ML-DFT-r2SCAN gives Ag3 Ba3 Pt1 (C2/m) a D(EF) with spin-orbit interaction of 0.531 per eV per atom.

ML-r2SCAN+rVV10 gives an YI₃(0001) (R3̄)/Ga₂O₃(0001) (R3̄c) junction an interface dipole barrier of -0.82 eV.